Machine-learning estimates, not calculations

Within surrogate r2SCAN, interstitially diffusing Mn [+2] in 4H-SiC is found to have a rate-limiting migration barrier of 2.94 eV.
Magnesium migration by the vacancy mechanism in C [Fd-3m] (diamond-cubic, on C's site, paired with a vacancy of C, charge +2) was studied in ML-predicted r2SCAN, where its migration barrier equals 7.72 eV.